Predictions of a model fitted to DFT for materials that may not exist:

Within ML-r2SCAN, BaAg2Au2 (I4/mmm) is found to have a hyperbolic bandwidth of 0.00 eV.
WPd2 (Cmcm) was studied in ML-r2SCAN, where its hyperbolic bandwidth equals 0.00 eV.